Surrogate-model predictions

ML-r2SCAN+rVV10 predicts that an AlGaN2(100) [wurtzite (11-20)]/B6O(01-12) stack has an ideal work of separation of 3.68 J m-2. ML-r2SCAN+rVV10 predicts that a BAs(110)/MgSe2(110) stack has an ideal work of separation of 0.77 J m-2. ML-r2SCAN+rVV10 predicts that a TaAs2(20-1)/BaO2(001) stack (remark: this method failed a lab check: work of separation) has an ideal work of separation of 0.61 J m-2. ML-r2SCAN+rVV10 predicts that an InP(110)/InGaN2(100) [wurtzite (11-20)] stack has an ideal work of separation of 1.55 J m-2. ML-r2SCAN+rVV10 predicts that a FeAl6(100)/ScPdSb(110) stack (remark: this method failed a lab check: work of separation) has an ideal work of separation of 2.22 J m-2. ML-r2SCAN+rVV10 gives a LiBr(100)/LaRhO3(100) stack an ideal work of separation of 0.81 J m-2. ML-r2SCAN+rVV10 gives Pmmn TaNi3(010) on Pm-3m LaCd(100) an ideal work of separation of 3.71 J m-2. ML-r2SCAN+rVV10 gives P4/mmm FeNi(101) on Pnma NiSi(011) an ideal work of separation of 3.51 J m-2. ML-r2SCAN+rVV10 gives a Ru2Si(001)/Cs2ZrCl6(100) stack (remark: this method failed a lab check: work of separation) an ideal work of separation of 0.43 J m-2. ML-r2SCAN+rVV10 predicts that a CuAlSe2(110)/PbI2(0001) stack has an ideal work of separation of 0.2 J m-2. ML-r2SCAN+rVV10 gives a BaSb2O6(10-12)/SnO(001) stack an ideal work of separation of 0.55 J m-2. ML-r2SCAN+rVV10 gives a Zr3Te(100)/ScAl3(100) stack an ideal work of separation of 2.74 J m-2. ML-r2SCAN+rVV10 predicts that a ZnSb(010)/Pr2O2Se(01-11) stack has an ideal work of separation of 0.63 J m-2. ML-r2SCAN+rVV10 predicts that Fd-3m MgAl2O4(100) on Cmcm SnSe(010) has an ideal work of separation of 0.61 J m-2. ML-r2SCAN+rVV10 predicts that a CaMg2As2(10-11)/Ba3P14(010) stack has an ideal work of separation of 0.4 J m-2. ML-r2SCAN+rVV10 predicts that a K2SiF6(111)/Si2N2O(100) stack has an ideal work of separation of 0.21 J m-2. ML-r2SCAN+rVV10 predicts that a MgCu2(100)/YPt2(100) stack has an ideal work of separation of 2.69 J m-2. ML-r2SCAN+rVV10 predicts that C2/c BiVO4(010) on R-3c Cr2O3(01-12) has an ideal work of separation of 1.78 J m-2. ML-r2SCAN+rVV10 gives a cubic GaN(110)/La2Hf2O7(110) stack an ideal work of separation of 0.81 J m-2. ML-r2SCAN+rVV10 predicts that a FeB(001)/NaTmS2(10-14) stack (remark: this method failed a lab check: work of separation) has an ideal work of separation of 1.53 J m-2. ML-r2SCAN+rVV10 predicts that a Co2MnGa(111)/MgO2H2(0001) stack (remark: this method failed a lab check: work of separation) has an ideal work of separation of 0.62 J m-2. ML-r2SCAN+rVV10 gives a K2S3(100)/ScNbO4(110) stack an ideal work of separation of 0.57 J m-2. ML-r2SCAN+rVV10 predicts that a NdZn(111)/BaTe3(100) stack (remark: this method failed a lab check: work of separation) has an ideal work of separation of 2.18 J m-2. ML-r2SCAN+rVV10 gives a RbTmS2(0001)/Sr2PdO3(001) stack an ideal work of separation of 0.31 J m-2. ML-r2SCAN+rVV10 predicts that Pm-3m SrZrO3(110) on P41212 SiO2(001) has an ideal work of separation of 2.87 J m-2. ML-r2SCAN+rVV10 gives C2/m TaTe2(20-1) on I4/mcm Ta5Ge3(110) an ideal work of separation of 1.71 J m-2. ML-r2SCAN+rVV10 gives F-43m BeSe(110) on Pna21 MgSiN2(010) an ideal work of separation of 0.87 J m-2. ML-r2SCAN+rVV10 gives a bcc W(110)/LaPd3(100) stack an ideal work of separation of 4.34 J m-2. ML-r2SCAN+rVV10 predicts that a Ti8C5(01-12)/MoP2(010) stack has an ideal work of separation of 2.38 J m-2. ML-r2SCAN+rVV10 predicts that a Nb(110)/Sn(100) stack has an ideal work of separation of 2.84 J m-2. ML-r2SCAN+rVV10 gives R-3m KErS2(10-11) on Pnma PbBr2(101) an ideal work of separation of 0.52 J m-2. ML-r2SCAN+rVV10 predicts that I4/mcm Ir3Si(101) on Cmcm ZrGe2(010) has an ideal work of separation of 3.88 J m-2.